Output of a DFT surrogate for materials that may not exist (not simulated directly):

Calculations on tetragonal KRbCe2S8 in I-4 (at a temperature of 300 K) with ML-r2SCAN+rVV10 yield a κ_lat without phonon-isotope scattering of 1.21 W/m·K.
With ML-DFT-r2SCAN, we obtain for Mg3Al2ZnSe7 in P21/c a mean κ_lat at room temperature with no phonon–isotope scattering (r2SCAN phonon BTE) of 3.7 W/m·K.